ML estimates for possibly hypothetical materials (not calculations):

Calculations on a H interstitial defect (H_{i}) in InVO4 [P2/c] with ML-HSE06 (remark: further charges may be stable) yield a transition level ε(0/+) measured from the VBM of 2.16 eV.
Calculations on interstitial C (C_{i}) in PbC4NH5S2 [P-1] with ML-DD-RSH-CAM (remark: further charges may be stable) yield a transition level ε(0/+) measured from the VBM of 1.63 eV.
With ML-r2SCAN with HSE06 band edges, we obtain for a Cl-for-Se substitution (Cl_{Se}) in B15AsSe16 [Cm] (remark: further charges may be stable) a transition level ε(0/+) measured from the VBM of 1.10 eV.
With ML-DD-RSH-CAM, we obtain for the Se vacancy (V_{Se}) in GdGeBi3Se8 [I-4] (remark: further charges may be stable) a transition level ε(0/+) measured from the VBM of 0.97 eV.
Calculations on Co on Ti's site in Ca2Ti3O8 [C2/m] with ML-HSE06 (remark: further charges may be stable) yield a transition level ε(0/+) measured from the VBM of 0.62 eV.
Calculations on a Tm-for-Cd substitution (Tm_{Cd}) in Cu2CdGeTe2Se2 [C2] with ML-r2SCAN+rVV10 with HSE06 band edges (remark: further charges may be stable; 4f levels left out) yield a transition level ε(0/+) measured from the VBM of 0.76 eV.
With ML-HSE06, we obtain for interstitial Mg (Mg_{i}) in Mg7Si2Hg7S17 [P3m1] (remark: further charges may be stable) a transition level ε(0/+) measured from the VBM of 1.49 eV.
With ML-DD-RSH-CAM, we obtain for the O vacancy (V_{O}) in Cs3TiOF5 [I4mm] (remark: further charges may be stable) a transition level ε(0/+) measured from the VBM of 6.36 eV.
With ML-HSE06, we obtain for the O vacancy (V_{O}) in Ca2Ta2O7 [Imma] (remark: further charges may be stable) a transition level ε(0/+) measured from the VBM of 4.32 eV.
With ML-HSE06, we obtain for a S-for-P substitution (S_{P}) in CoP2 [P2_1/c] (remark: further charges may be stable) a transition level ε(0/+) measured from the VBM of 0.66 eV.
With ML-HSE06, we obtain for interstitial Nb in Gd3NbO7 [C2221] (remark: further charges may be stable) a transition level ε(0/+) measured from the VBM of 3.56 eV.
Calculations on the Ti vacancy (V_{Ti}) in TiO2 [P2_1/c] with ML-r2SCAN with HSE06 band edges (remark: further charges may be stable) yield a transition level ε(0/+) measured from the VBM of 0.91 eV.
With ML-HSE06, we obtain for a Sn-for-In substitution (Sn_{In}) in InGa2As3 [Cc] (remark: further charges may be stable) a transition level ε(0/+) measured from the VBM of 1.00 eV.
With ML-HSE06, we obtain for a W-for-Ta substitution (W_{Ta}) in YTaO4 [C2/c] (remark: further charges may be stable) a transition level ε(0/+) measured from the VBM of 3.81 eV.
Calculations on the Te vacancy (V_{Te}) in MgTe [C2] with ML-r2SCAN with HSE06 band edges (remark: further charges may be stable) yield a transition level ε(0/+) measured from the VBM of 1.55 eV.
Calculations on a Ce-for-Sr substitution (Ce_{Sr}) in SrAlO(BO3) [Ccc2] with ML-r2SCAN with HSE06 band edges (remark: further charges may be stable) yield a transition level ε(0/+) measured from the VBM of 5.68 eV.
With ML-r2SCAN with HSE06 band edges, we obtain for a F-for-Se substitution (F_{Se}) in Ag3AuSe2 [I4_132] (remark: further charges may be stable) a transition level ε(0/+) measured from the VBM of 0.87 eV.
Calculations on Hg on Ag's site in AgCuHgSiSe4 [P1] with ML-HSE06 (remark: further charges may be stable) yield a transition level ε(0/+) measured from the VBM of 1.01 eV.
Calculations on a H interstitial defect (H_{i}) in La2Bi4O9 [P-3c1] with ML-DD-RSH-CAM (remark: further charges may be stable) yield a transition level ε(0/+) measured from the VBM of 2.91 eV.
With ML-PBE0, we obtain for Sb on Ge's site in GeO2 [P3121] (remark: further charges may be stable) a transition level ε(0/+) measured from the VBM of 4.53 eV.
With ML-HSE06, we obtain for a Cl-for-O substitution (Cl_{O}) in SrY2O4 [Fd-3m] (remark: further charges may be stable) a transition level ε(0/+) measured from the VBM of 5.07 eV.
Calculations on the S vacancy (V_{S}) in SnGeS3 [Pnma] with ML-r2SCAN+rVV10 with HSE06 band edges (remark: further charges may be stable) yield a transition level ε(0/+) measured from the VBM of 0.43 eV.
With ML-r2SCAN with HSE06 band edges, we obtain for the Y vacancy (V_{Y}) in Li3YO3 [P2_1/c] (remark: further charges may be stable) a transition level ε(0/+) measured from the VBM of 1.01 eV.
Calculations on a Zn-for-Si substitution (Zn_{Si}) in SiC [P6_3mc] with ML-HSE06 (remark: further charges may be stable) yield a transition level ε(0/+) measured from the VBM of 0.23 eV.
With ML-HSE06, we obtain for Ga on Mg's site in SrMgSbF [P4/nmm] (remark: further charges may be stable) a transition level ε(0/+) measured from the VBM of 1.31 eV.
Calculations on interstitial H in Ni5O4S [P63/mmc] with ML-r2SCAN with HSE06 band edges (remark: further charges may be stable) yield a transition level ε(0/+) measured from the VBM of 2.08 eV.
With ML-HSE06, we obtain for S on N's site in ZnGa2GeN4 [I-42m] (remark: further charges may be stable) a transition level ε(0/+) measured from the VBM of 3.02 eV.
Calculations on Co on Mg's site in Mg2ICl3 [R-3m] with ML-r2SCAN+rVV10 with HSE06 band edges (remark: further charges may be stable) yield a transition level ε(0/+) measured from the VBM of 0.70 eV.
With ML-HSE06, we obtain for a Br-for-Se substitution (Br_{Se}) in Dy2Se3 [Fddd] (remark: further charges may be stable; 4f levels left out) a transition level ε(0/+) measured from the VBM of 1.99 eV.
With ML-r2SCAN with HSE06 band edges, we obtain for interstitial O (O_{i}) in CaSnO3 [I4/mcm] (remark: further charges may be stable) a transition level ε(0/+) measured from the VBM of 0.92 eV.
With ML-r2SCAN+rVV10 with HSE06 band edges, we obtain for an O-for-I substitution (O_{I}) in ZrI3 [Pmmn] (remark: further charges may be stable) a transition level ε(0/+) measured from the VBM of 0.26 eV.
With ML-HSE06, we obtain for interstitial N (N_{i}) in C16H10N4 [P-1] (remark: further charges may be stable) a transition level ε(0/+) measured from the VBM of 0.75 eV.